- Cu alloyed with Mn (T = 600 K): ML-r2SCAN grain boundary segregation free energy -0.23 eV
- triclinic HgZn2NpO6 in #2, at 300 K: ML-r²SCAN+rVV10 lattice thermal conductivity κ_l in the absence of isotopic disorder 3.3 W m⁻¹ K⁻¹